Estimates, from a fitted model

# ML-estimated direct gap [eV]
Ga₁.₃₈Fe₀.₆₂O₃: 3.3
ZnAl₁.₅Fe₀.₅O₄: 3.5
Ga₅O₄(SeO₃)₂Br₃: 4.7
Sr₂Ca₈Pr₂Te₁₀S₃: 2.3
CaZn₃Ge₄O₁₂: 4.9
Li1.2Na0.8Ta4O11: 4.4
cubic Cd₀.₅₂Zn₀.₄₈O (Fm3̄m): 2.9
ZnB₂As₂O₇: 5.6
Ni0.92Cu0.08WO4 (P2/c): 2.5
SrTmAgSe₃: 2.4
monoclinic Cu₃H₁₂Br₂N₃O₆ (P2₁/c): 3.2
YbP12: 1.0
Na₃Ca₉Ga₅P₁₂: 1.7
cubic CsKO (Fm3̄m): 3.2
PrInS₃: 2.1
SrHoNaSe₃: 3.3